# A fitted model's guesses for real and hypothetical materials (not simulated directly)

We ran ML-r2SCAN with HSE06 band edges on SrVO3/GaN(10-10) (remark: this method failed a lab check) and found that its n-type SBH is 1.06 eV. When ErGa3/Si(100), with segregated Zn is calculated with ML-r2SCAN with HSE06 band edges (remark: this method failed a lab check; 4f levels left out), the n-type SBH is 0.23 eV.